ML-r2SCAN+rVV10 with HSE06 band edges gives the zinc fluoride (110) (rutile structure)–iridium(111) interface a barrier height Φ_Bn of 2.04 eV.
ML-r2SCAN+rVV10 predicts that Cs5SnP3 (space group Pnma) has a bulk modulus K of 17.6 GPa.
ML-r2SCAN+U gives LaCrS3 (space group R-3, no. 148) an estimated band gap of 1.51 eV.
ML-r2SCAN+rVV10 with HSE06 band edges gives the Br_Te defect in alpha-gallium germanium telluride (in the growth that favours it most) (remark: further charges may be stable) a defect formation energy E^f for a mid-gap Fermi level of 1.01 eV.
ML-r²SCAN gives the ZnZr/amorphous silica interface (remark: a learned potential made the glass) an ideal work of separation with unrelaxed surfaces of 1.27 J m⁻².
ML-r2SCAN+rVV10 predicts that the rhodium silicide (001) (FeSi structure)–nickel(001) interface (remark: this method failed a lab check) has an ideal work of separation of 4.02 J m⁻².
ML-r²SCAN gives CuMn3Hf2S8 (space group R3m) (remark: without LO-TO splitting) an ω_max(Γ) of 365 1/cm.
ML-r2SCAN+U predicts that Cs2FeF6 (space group Immm, no. 71) has a ΔE_f of -2.62 eV atom⁻¹.
ML-r2SCAN+rVV10 predicts that monolayer molybdenum ditelluride contacted by tantalum disulfide has a work of separation without relaxation of 0.36 J m⁻².
ML-HSE06+SOC predicts that Al0.1875Ga0.8125As0.75Sb0.25/GaAsSb (Sb content 12.5%), strained to GaAs (001) (remark: this method failed a lab check) has a conduction band lineup (GaAs0.875Sb0.125 measured from Al0.1875Ga0.8125As0.75Sb0.25) of -0.23 eV.
ML-r²SCAN predicts that SrRhGe3 (space group I4mm, no. 107) has a shear modulus μ of 39.0 GPa.
ML-r2SCAN+U gives GeMn6F14 (space group Cmmm, no. 65) an estimated band gap of 3.41 eV.
ML-r2SCAN with HSE06's shift predicts that a-LaHfAlOxNy (La:Hf:Al = 52:26:22, O:N = 60:40) (remark: a learned potential made the glass; this method failed a lab check) has an estimated optical band gap (Tauc) of 3.37 eV.
ML-r2SCAN with HSE06 band edges predicts that the In_Cd defect in Cu2CdSnSe2S2 (space group C2, no. 5) (remark: further charges may be stable) has an E(+1/0) - E_VBM of 0.83 eV.
ML-r2SCAN+rVV10 gives the (10-2) facet of Sr2SnTe2S2 (space group P21/m, no. 11) (from the bulk band edges) an IP of 4.40 eV.
ML-r2SCAN+U and HSE06 predicts that SrV(BO3)2 (space group R-3, no. 148) has an electronic dielectric constant of 3.68.
ML-HSE06+SOC gives Al0.6875Ga0.3125Sb/In0.0625Al0.9375Sb on Al0.5625Ga0.4375Sb(001) (remark: this method failed a lab check) a conduction band lineup (In0.0625Al0.9375Sb measured from Al0.6875Ga0.3125Sb) of 0.01 eV.
ML-r2SCAN+rVV10 gives C8H10Cu2N4O10S (space group P-1, no. 2) a bulk modulus K of 28.1 GPa.
ML-HSE06+SOC gives In0.1875Ga0.8125As0.25Sb0.75/HgMgSe (Hg content 31.25%), strained to GaSb (001) (remark: this method failed a lab check) a conduction band lineup (Hg0.3125Mg0.6875Se measured from In0.1875Ga0.8125As0.25Sb0.75) of -0.03 eV.
ML-r2SCAN+rVV10 predicts that Pa-3 PtAs2(110) on Fm-3m Li2Se(110) (remark: this method failed a lab check) has an ideal work of separation of 0.86 J m⁻².
ML-r2SCANh gives SrCa2P2 (space group P-3m1, no. 164) a low-frequency dielectric constant of 12.9.
ML-r²SCAN gives CaSiAs2S6 (space group P21, no. 4) (remark: without LO-TO splitting) an ω_max(Γ) of 560 1/cm.
ML-BEEF-vdW, on RPBE's structures predicts that the (001) facet of La3ThAl3Au (space group P4mm, no. 99) has an E_ads(O) from BEEF-vdW of -2.45 eV.
ML-r2SCAN+rVV10 with HSE06 band edges gives a diiridium phosphide (111) contact on Ba3In2O6(001) (remark: this method failed a lab check) a barrier height Φ_Bn of -0.04 eV.
ML-r2SCAN+U predicts that Mn2CrF6 (space group P42/mnm, no. 136) has a low-frequency dielectric constant of 6.8.
ML-r2SCAN+U predicts that MnBiF6 (space group C2/m, no. 12) has an estimated band gap of 1.61 eV.
ML-r²SCAN predicts that the (011) facet of Mg23CdSn4O32 (space group Amm2, no. 38) has a surface energy γ of 1.30 J m⁻².
ML-r²SCAN gives SmCu2Ga2 (space group P4/nmm, no. 129) a bulk modulus K of 103 GPa.
ML-r2SCAN+rVV10 gives the platinum silicide (101)/tetragonal zirconia(101) interface (remark: this method failed a lab check) an ideal work of separation of 1.22 J m⁻².
ML-r²SCAN predicts that Ba2ZnP (space group R-3m, no. 166) has a bulk modulus K of 20.4 GPa.
ML-r²SCAN gives the (321) facet of Hf2In3 (space group Im-3m, no. 229) a surface energy γ of 1.10 J m⁻².
ML-r²SCAN gives Pt with Nb in solid solution (700 K) a free energy of grain boundary segregation of -0.06 eV.